Estimated by a model fitted to DFT

ML-estimated r2SCAN+rVV10 gives the β-Co(111)/MAX-phase Ti2GaN(0001) interface a work of separation of 5.3 J/m².

ML-estimated r2SCAN+rVV10 gives the monoclinic Bi2Se3O10(100)/hexagonal MgTe(11-20) interface a work of separation of 0.5 J/m².

ML-estimated r2SCAN+rVV10 gives the cubic LaB6(111)/rhombohedral CaPdF6(11-20) interface (remark: this method failed a lab check: work of separation) a work of separation of 2.4 J/m².

ML-estimated r2SCAN+rVV10 gives the rhombohedral RbSmO2(10-11)/tetragonal AgAlSe2(110) interface a work of separation of 0.9 J/m².

ML-estimated r2SCAN+rVV10 predicts that a RuAl(110) coating on Ca-terminated CaTiO3(010) (orthorhombic perovskite type) (remark: this method failed a lab check: a work of adhesion's change between two substrates) has a work of separation of 1.1 J/m².

ML-estimated r2SCAN+rVV10 gives the bcc Cs(111)/hexagonal CdS(0001)A interface (remark: this method failed a lab check: work of separation) a work of separation of 1.1 J/m².

ML-estimated r2SCAN+rVV10 predicts that the cubic MgPd(100)/tetragonal TiAl3(001) interface has a work of separation of 3.9 J/m².

ML-estimated r2SCAN+rVV10 predicts that the hexagonal Nd(0001)/orthorhombic IrSi(101) interface has a work of separation of 3.4 J/m².

ML-estimated r2SCAN+rVV10 predicts that the hexagonal Zn(0001)/rutile-type RuO2(100) interface has a work of separation of 1.7 J/m².

ML-estimated r2SCAN+rVV10 gives the cubic TiIr3(110)/monoclinic Ti8Se3(001) interface a work of separation of 4.8 J/m².

ML-estimated r2SCAN+rVV10 predicts that the hexagonal Zr3Al3C5(0001)/cubic LaZn(111) interface has a work of separation of 2.4 J/m².

ML-estimated r2SCAN+rVV10 predicts that the rhombohedral LiPb(10-11)/bct In(001) interface has a work of separation of 1 J/m².